Estimates, from a fitted model

# ML-estimated average volume per atom [Å³]; ML-estimated enthalpy of formation [eV/atom]; ML-estimated room-temperature thermal conductivity [W m⁻¹ K⁻¹]; ML-estimated Young's modulus [GPa]; ML-estimated Debye temperature [K]
AgCoLaSn 21.4 -0.39 4.53 79 221
Br3C5MnO5Sn (P2_1/c) 22.0 -0.8 2.00 16.6 174
LiRh2Ir (Fm-3m) 13.36 -0.15 58 253 361
Ir3Si7Zn 14.50 -0.47 12.3 218 410
Sr4MgB4H6C2O18 10.37 -2.4 1.39 85 458
BMg3O3Sb 15.53 -2.2 4.46 90 417
CaSnFe 22.8 -0.35 2.77 82 270
Ba2O2Sb2Se3 26.2 -1.7 0.95 48.8 196
Yb6Zn23 18.60 -0.31 31.6 87 259
Fe2H4LiO10Rb2 12.96 -1.3 1.33 30.7 262
K3MoS3ClO (Pca21) 26.9 -1.5 0.95 20.6 193
Pb5Sr3 33.3 -0.54 9.4 38.9 142
La3BBr3 29.1 -1.5 4.35 53 201
CaO8Ta2Zn2 12.34 -2.8 1.65 125 363
B2ClO6Sr2Yb 14.23 -3.2 3.02 107 385
Nb6Te 18.25 -0.15 11.7 177 305